Surrogate-model predictions

According to surrogate r2SCAN+rVV10, a film of orthorhombic WTe₂(001) on tetragonal YVO₄(100) (remark: this method failed a lab check: work of separation) has a work per unit area to separate the interface into two free surfaces of 0.3 J/m².